According to ML-r2SCAN+D4, monoclinic Nb4TeSe4O3 (P2/m, monoclinic) has a shear modulus of 23.7 GPa.
At the ML-r2SCAN+rVV10 level, Ag2Te2S (C2/m) shows a shear modulus of 8.6 GPa.
At the ML-r²SCAN level, tetragonal YVZn9Ni3 (P-4, tetragonal) shows a shear modulus of 50 GPa.
At the ML-r2SCAN+rVV10 level, AgSnTe2 (I41/amd) shows a shear modulus of 24.2 GPa.
According to ML-r2SCAN+rVV10, orthorhombic Cs4P3 (Cmcm, orthorhombic) has a shear modulus of 7.9 GPa.
According to ML-r2SCAN+rVV10, hexagonal RbCd2AgBi3I9 (P-6m2, hexagonal) has a shear modulus of 6.5 GPa.
According to ML-r²SCAN, tetragonal In8CoRu3 (I4/m, tetragonal) has a shear modulus of 45.4 GPa.
According to ML-r2SCAN+U, triclinic CuMg2GeO6 (P1, triclinic) has a shear modulus of 83 GPa.
At the ML-r2SCAN+D4 level, orthorhombic SiSb2Te4 (Pma2, orthorhombic) shows a shear modulus of 13.4 GPa.
According to ML-r²SCAN, orthorhombic Cs3LaBiSb (Pmmm, orthorhombic) has a shear modulus of 6.0 GPa.
At the ML-r²SCAN level, tetragonal Hf20Zr11VSi18B (P4/mmm, tetragonal) shows a shear modulus of 93 GPa.
At the ML-r2SCAN+rVV10 level, Bi3Te4 (Cmmm) shows a shear modulus of 11.5 GPa.
According to ML-r²SCAN, monoclinic BaMo2O7 (P21/c, monoclinic) has a shear modulus of 19.3 GPa.
At the ML-r²SCAN level, AgZnScTe3 (R3m) shows a shear modulus of 17.8 GPa.
At the ML-r²SCAN level, LiScS2 (R-3m) shows a shear modulus of 39.2 GPa.
At the ML-r2SCAN+rVV10 level, cubic Ba15LaBi12Br4 (Im-3m, cubic) shows a shear modulus of 12.3 GPa.